Estimates, from a fitted model

For each compound: ML-estimated index of refraction; ML-estimated band gap [eV]; ML-estimated formation enthalpy [eV atom⁻¹]; ML-estimated Vickers hardness H_V [GPa]; ML-estimated melting point [K]
As2 Be1 S7 Tl6: 2.90, 1.86, -0.41, 0.60, 689
Co5 Ho3 O12: 2.36, 1.69, -2.36, 14.6, 2081
Mn0.98Fe0.01Sn0.9215Cu0.0485Sc0.04B2O6: 1.85, 3.14, -2.36, 6.7, 1515
Ag1 Hg2 In1 S4: 2.60, 1.10, -0.37, 1.04, 1129
Al1.9Sc0.1O3: 1.80, 7.93, -3.50, 18.1, 2061
NiH4NF3 (Pm-3m): 1.49, 4.80, -1.37, 2.15, 675
CsFeZrO4: 1.96, 2.57, -2.63, 5.4, 1707
Be0.59Zn0.41Se: 2.43, 3.87, -0.90, 3.05, 1658
Cl3 Cs1 Zn1: 1.62, 6.40, -1.88, 0.76, 635
As9 F21 P3 Se12 Yb1: 1.94, 2.34, -1.54, 1.21, 537
K2Fe2CdI10: 2.08, 2.55, -0.78, 0.81, 655
WCO: 3.04, 1.11, -0.81, 19.2, 2209
GaSb0.6As0.4: 3.82, 0.72, -0.29, 5.1, 1086
Al8 Mo1 O18 Sr4: 1.67, 4.73, -3.28, 7.6, 2022
Ga1 N2 Sc1 (F-43m, no. 216): 2.46, 3.47, -1.30, 13.3, 2134
Ca3 H12 In2 S12: 2.03, 3.11, -0.73, 1.35, 731